Surrogate-model predictions for materials that may not exist (not calculations):

Within ML-r2SCAN+rVV10, a W(110) coating on antifluorite-structured Li2O(110) (remark: this method failed a lab check) is found to have a work of separation of 1.53 J/m².

Sn(100) on MgF2(100) (rutile structure) was studied in ML-r2SCAN+rVV10 (remark: this method failed a lab check), where its work of separation equals 0.22 J/m².

Within ML-r2SCAN+rVV10, a TiAl(101) coating on fluorite-structured CaF2(110) (remark: this method failed a lab check) is found to have a work of separation of 0.70 J/m².

a CoAl(110) coating on anti-rutile-structured Ti2N(111) was studied in ML-r2SCAN+rVV10 (remark: this method failed a lab check), where its work of separation equals 3.11 J/m².